Estimated by a model fitted to DFT

| Compound | Space group | Case | Functional | Result |
|---|---|---|---|---|
| beta-Ga2O3 | C2/m | single Co interstitial and one Mn atom in an interstitial position on neighbouring sites | estimated HSE06 | binding energy (positive if they attract) (Co_i(+1) + Mn_i(0) → Co_i–Mn_i(+1)) 0.21 eV |
| bixbyite Y2O3 | - | B_Y-Cd_Y complex | ML-HSE06 | binding energy for B_Y(-1) + Cd_Y(-1) → B_Y–Cd_Y(-2) 0.23 eV |